Machine-learning estimates for real and hypothetical materials (not simulated directly).

formula, space group, theory, G-modulus [GPa]
Ti2SiO2, I4/mmm, ML-DFT-r2SCAN, 65
Ho4Zr2Al3Ga3, Cm, ML-DFT-r2SCAN, 56
TiAgPd4Au, P3m1, ML-DFT-r2SCAN, 54
AlTl6InS4, Pm, ML-DFT-r2SCAN, 7
K3AgNi4Si4O14, P312, ML-r²SCAN+U, 56
H5C3N3OF, P21, ML-r²SCAN+rVV10, 9
Fe6Al2Si, P-62m, ML-DFT-r2SCAN, 68
PdCu4Ga4, I4/mmm, ML-DFT-r2SCAN, 35